Surrogate-model predictions

Compound  Symmetry  Case  Theory  Remark  Result
rutile TiO2  P42/mnm  Sb substituting for Ti and one Mg atom in place of a host Ti atom side by side  estimated HSE06  -  complex binding energy for total charge -1 0.13 eV
θ-Al2O3  -  nearest-neighbour configuration of an extra Ni atom between lattice sites and an extra Cl atom between lattice sites  estimated HSE06  -  association energy for Cl_i(0) + Ni_i(0) → Cl_i–Ni_i(0) 0.92 eV
ferroelectric orthorhombic HfO2  -  Zr_Hf-Na_i pair  ML-estimated HSE06  -  energy gain upon Zr_Hf(-1) + Na_i(+1) → Zr_Hf–Na_i(0) 0.38 eV
bixbyite In2O3  -  Hf_In substitution paired with Y at an In site  surrogate HSE06  -  pair binding energy for a Fermi level at the host's own trapped hole's level 0.07 eV
hexagonal La2O3  P-3m1  Fe at an interstitial site next to Si substituting for La  ML-HSE06  shallow levels aren't counted  thermodynamic +3/+2 level above the valence band 2.5 eV
4H-SiC  -  Sn replacing a C atom next to Ti replacing a Si atom  estimated HSE06  -  pair binding energy (Sn_C(+1) + Ti_Si(0) → Sn_C–Ti_Si(+1)) 0.79 eV
β-Si3N4  -  Hf on Si's site next to P on Si's site  ML-HSE06  -  pair binding energy at total charge -2 0.91 eV
monoclinic ZrO2  -  Ba at a Zr site next to C substituting for O  surrogate HSE06  -  binding energy (positive if they attract) (Ba_Zr(-2) + C_O(+1) → Ba_Zr–C_O(-1)) 1.56 eV
zinc-blende InP  -  +1 state of I_i  ML-predicted r2SCAN  -  activation energy for migration 1.05 eV
diamond  -  Co_i defect immediately neighbouring a single Mn interstitial  surrogate HSE06  -  fixed-charge binding energy for Co_i(0) + Mn_i(0) → Co_i–Mn_i(0) 2.43 eV
InGaZnO4  P2/m  complex of sulfur at an oxygen site and interstitial cobalt, an ordered alloy  estimated HSE06  -  binding energy of the +5 complex -1.09 eV
diamond cubic Si  Fd-3m  Cr_i-Cu_i complex  estimated HSE06  shallow levels aren't counted  +1/0 level, VBM-referenced 1.07 eV
germanium  -  vacant Ge site beside Zn replacing a Ge atom  surrogate HSE06  -  binding energy (positive if they attract) (between neutral defects) 1.34 eV
bulk 2H-MoS2  -  Ga_Mo-Ti_Mo pair  ML-predicted HSE06  shallow levels aren't counted  position of the 0/-1 level above the VBM 0.13 eV
wurtzite GaN  -  vacancy left by a missing Ga atom and the N_i defect on neighbouring sites  ML-predicted HSE06  -  reaction energy gain for v_Ga(0) + N_i(+1) → v_Ga–N_i(+1) 3.89 eV
cubic BN  -  Hf occupying one B site paired with an interstitial Fe atom at nearest-neighbour distance  ML-HSE06  -  binding energy of the pair in charge state 0 1.66 eV